compound; space group; method; result
Ca3Mg2Al; Cmmm; ML-DFT-r2SCAN; transverse sound speed 3.2 km/s
Li2CuCr2O8; P-1; ML-DFT-r2SCAN; distance to the next conduction band of its spin 0.6 eV